# A fitted model's guesses for possibly hypothetical materials (not first-principles results)

At the ML-r2SCAN+rVV10 level, a cubic PbF2(110)/monoclinic AlGa3N4(010) [wurtzite (11-20)] junction (remark: this method failed a lab check) shows a work of separation of 1.26 J/m².